Output of a DFT surrogate for materials that may not exist

With ML-HSE06 + spin-orbit coupling, we obtain for the In0.3125Ga0.6875As0.375Sb0.625–In0.8125Al0.1875As0.75Sb0.25 heterointerface, strained to AlAs0.375Sb0.625 (001) (remark: this method failed a lab check) a hole barrier from the first layer into the second of 0.29 eV. Calculations on the GaAs–AlAs0.4375Sb0.5625 heterointerface, strained to InP (001) with ML-HSE06 + spin-orbit coupling (remark: this method failed a lab check) yield a hole barrier from the first layer into the second of 0.14 eV. With ML-HSE06 + spin-orbit coupling, we obtain for the In0.9375Ga0.0625As0.5625Sb0.4375–In0.4375Ga0.5625As heterointerface, strained to InAs0.8125P0.1875 (001) (remark: this method failed a lab check) a hole barrier from the first layer into the second of 0.33 eV. With ML-HSE06 + spin-orbit coupling, we obtain for Si0.875Ge0.125/Si0.90625Sn0.09375 on Si0.75Ge0.25(001) (remark: this method failed a lab check) a hole barrier from the first layer into the second of -0.20 eV. Calculations on the In0.4375Al0.5Ga0.0625P–Cd0.625Mg0.375S heterointerface, strained to In0.1875Al0.8125P (001) with ML-HSE06 + spin-orbit coupling (remark: this method failed a lab check) yield a hole barrier from the first layer into the second of 1.03 eV. With ML-HSE06 + spin-orbit coupling, we obtain for the In0.6875Al0.1875Ga0.125P–Hg0.3125Zn0.5Mg0.1875S0.5625Te0.4375 heterointerface, strained to InP (001) (remark: this method failed a lab check) a hole barrier from the first layer into the second of -0.06 eV. Calculations on the In0.9375Ga0.0625As–GaAs heterointerface, strained to AlAs0.875Sb0.125 (001) with ML-HSE06 + spin-orbit coupling (remark: this method failed a lab check) yield a hole barrier from the first layer into the second of 0.21 eV. Calculations on the Al0.6875Ga0.3125N–In0.0625Ga0.9375N heterointerface, strained to Al0.5625Ga0.4375N (0001) with ML-HSE06 + spin-orbit coupling (remark: this method failed a lab check) yield a hole barrier from the first layer into the second of -0.65 eV. With ML-HSE06 + spin-orbit coupling, we obtain for the In0.0625Al0.75Ga0.1875Sb–Al0.4375Ga0.5625Sb heterointerface, strained to AlSb (001) (remark: this method failed a lab check) a hole barrier from the first layer into the second of -0.15 eV. With ML-HSE06 + spin-orbit coupling, we obtain for GaAs0.25Sb0.75/Cd0.8125Mg0.1875Se on InP(110) (remark: this method failed a lab check) a hole barrier from the first layer into the second of 1.57 eV. With ML-HSE06 + spin-orbit coupling, we obtain for the Si0.5Ge0.5–Si0.65625Ge0.34375 heterointerface, strained to Ge (001) (remark: this method failed a lab check) a hole barrier from the first layer into the second of 0.07 eV. With ML-HSE06 + spin-orbit coupling, we obtain for the AlAs–In0.0625Al0.9375As0.625P0.375 heterointerface, strained to GaAs (001) (remark: this method failed a lab check) a hole barrier from the first layer into the second of 0.10 eV. Calculations on Hg0.5Cd0.5Te/Hg0.625Cd0.375Te on CdTe(001) with ML-HSE06 + spin-orbit coupling (remark: this method failed a lab check) yield a hole barrier from the first layer into the second of -0.06 eV. Calculations on the In0.5625Ga0.4375As0.3125P0.6875–Si0.125Ge0.875 heterointerface, strained to In0.5625Ga0.4375As0.3125P0.6875 (001) with ML-HSE06 + spin-orbit coupling (remark: this method failed a lab check) yield a hole barrier from the first layer into the second of -0.76 eV. Calculations on Al0.875Ga0.125As/GaAs0.8125Sb0.1875 on Al0.4375Ga0.5625P(001) with ML-HSE06 + spin-orbit coupling (remark: this method failed a lab check) yield a hole barrier from the first layer into the second of -0.87 eV. With ML-HSE06 + spin-orbit coupling, we obtain for the Zn0.25Cd0.5Mg0.25S–In0.5625Al0.4375As0.25P0.75 heterointerface, strained to GaAs (001) (remark: this method failed a lab check) a hole barrier from the first layer into the second of -1.23 eV. With ML-HSE06 + spin-orbit coupling, we obtain for the In0.1875Al0.8125P–Al0.375Ga0.625As0.3125Sb0.6875 heterointerface, strained to InP (001) (remark: this method failed a lab check) a hole barrier from the first layer into the second of -1.03 eV. Calculations on the AlAs0.9375P0.0625–Al0.25Ga0.75P heterointerface, strained to GaAs (110) with ML-HSE06 + spin-orbit coupling (remark: this method failed a lab check) yield a hole barrier from the first layer into the second of -0.12 eV. With ML-HSE06 + spin-orbit coupling, we obtain for the Al0.0625Ga0.9375N–Mg0.1875Zn0.8125O heterointerface, strained to GaN (0001) (remark: this method failed a lab check) a hole barrier from the first layer into the second of 0.01 eV. Calculations on the In0.6875Al0.1875Ga0.125P–ZnS0.125Se0.875 heterointerface, strained to AlAs0.5P0.5 (110) with ML-HSE06 + spin-orbit coupling (remark: this method failed a lab check) yield a hole barrier from the first layer into the second of 0.57 eV. With ML-HSE06 + spin-orbit coupling, we obtain for the In0.0625Ga0.9375N–In0.1875Al0.625Ga0.1875N heterointerface, strained to Al0.1875Ga0.8125N (0001) (remark: this method failed a lab check) a hole barrier from the first layer into the second of 0.30 eV. Calculations on the ZnSe0.3125Te0.6875–MgS0.3125Se0.6875 heterointerface, strained to GaP (001) with ML-HSE06 + spin-orbit coupling (remark: this method failed a lab check) yield a hole barrier from the first layer into the second of 1.94 eV. Calculations on the ZnTe–CdS0.375Te0.625 heterointerface, strained to ZnTe (001) with ML-HSE06 + spin-orbit coupling (remark: this method failed a lab check) yield a hole barrier from the first layer into the second of 0.18 eV. Calculations on the In0.5625Ga0.4375Sb–In0.4375Al0.5625P0.625Sb0.375 heterointerface, strained to GaAs0.125Sb0.875 (001) with ML-HSE06 + spin-orbit coupling (remark: this method failed a lab check) yield a hole barrier from the first layer into the second of 0.81 eV. Calculations on In0.25Al0.25Ga0.5As/InP on AlP(110) with ML-HSE06 + spin-orbit coupling (remark: this method failed a lab check) yield a hole barrier from the first layer into the second of 0.26 eV. With ML-HSE06 + spin-orbit coupling, we obtain for the Al0.25Ga0.75As0.8125Sb0.1875–Zn0.9375Cd0.0625S0.8125Te0.1875 heterointerface, strained to GaAs (001) (remark: this method failed a lab check) a hole barrier from the first layer into the second of 1.04 eV. Calculations on the InP0.5625Sb0.4375–In0.75Al0.25Sb heterointerface, strained to InAs (110) with ML-HSE06 + spin-orbit coupling (remark: this method failed a lab check) yield a hole barrier from the first layer into the second of -0.56 eV. Calculations on In0.375Ga0.625As/InAs on In0.0625Ga0.9375As(001) with ML-HSE06 + spin-orbit coupling (remark: this method failed a lab check) yield a hole barrier from the first layer into the second of -0.20 eV. With ML-HSE06 + spin-orbit coupling, we obtain for the In0.125Al0.75Ga0.125As–MgS0.5Se0.5 heterointerface, strained to In0.375Al0.625As (001) (remark: this method failed a lab check) a hole barrier from the first layer into the second of 1.85 eV. Calculations on the In0.375Al0.625As0.6875Sb0.3125–GaSb heterointerface, strained to InP (110) with ML-HSE06 + spin-orbit coupling (remark: this method failed a lab check) yield a hole barrier from the first layer into the second of -0.79 eV. Calculations on the GaAs0.0625Sb0.9375–Al0.8125Ga0.1875As0.3125Sb0.6875 heterointerface, strained to In0.75Ga0.25As (110) with ML-HSE06 + spin-orbit coupling (remark: this method failed a lab check) yield a hole barrier from the first layer into the second of 0.59 eV. With ML-HSE06 + spin-orbit coupling, we obtain for the ZnSe–In0.3125Al0.6875P heterointerface, strained to AlAs0.375P0.625 (110) (remark: this method failed a lab check) a hole barrier from the first layer into the second of -0.10 eV.